Estimates, from a fitted model

# ML-estimated compression modulus [GPa]; ML-estimated maximum zone-centre phonon frequency [cm⁻¹]; ML-estimated Debye temperature [K]
Li2Si 35.2, 487, 560
AlOTi2 155, 527, 590
TeC4S4 10.8, 1494, 180
Ho2Zn4CN6 128, 1493, 390
BaFe2O7Sm2 149, 659, 430
H6SN1.5Nb0.5O4 21.4, 3198, 320
MnInBO4 150, 1189, 480
La0.2Ca0.8MnO3 182, 700, 620
CsFeO2 59, 708, 280
ZnAu2C3.85Si0.15N4 18.1, 2361, 180
MgCrInO4 170, 685, 530
Si3Te4Hg3O18 69, 921, 290
NiC 222, 875, 560
Cr2GeOs 211, 279, 420
LaCoSb5 76, 209, 260
Mn7P3 106, 429, 450
TeBr 15.7, 192, 140
Cr4Al2O15 34.3, 1037, 410
Tl1.55Cd0.45Mn2O7 196, 704, 380
Sc(InS2)3 74, 361, 280
DyP2 86, 407, 360
Co3As2O8 90, 905, 410
SrTi0.87Si1.13O5 119, 1023, 550
In0.539Nb2.5V0.5Te4 75, 296, 220